Surrogate-model predictions

According to surrogate r²SCAN+rVV10, LaSn3(100) on top of Hf3AlN(010) has a work of separation (WoS) of 3.36 J/m².
According to surrogate r²SCAN+rVV10, CoSi(100) on top of BaHBr(001) (remark: this method failed a lab check: work of separation) has a work of separation (WoS) of 0.7 J/m².
According to surrogate r²SCAN+rVV10, FeNi(100) on top of LaAsTe(001) (remark: this method failed a lab check: work of separation) has a work of separation (WoS) of 1.69 J/m².
According to surrogate r²SCAN+rVV10, Ag(110) on top of Ta2Si(112) has a work of separation (WoS) of 2.61 J/m².
At the surrogate r²SCAN+rVV10 level, NbAs2(10-1) on top of SrGeTeO6(0001) (remark: this method failed a lab check: work of separation) shows a work of separation (WoS) of 0.52 J/m².
According to surrogate r²SCAN+rVV10, MgAu(100) on top of TiSi(210) has a work of separation (WoS) of 2.11 J/m².
According to surrogate r²SCAN+rVV10, Fm-3m TiN(100) on Fd-3m HfW2(110) has a work of separation (WoS) of 3.25 J/m².
At the surrogate r²SCAN+rVV10 level, TlBr(100) on top of BaMgF4(010) shows a work of separation (WoS) of 0.28 J/m².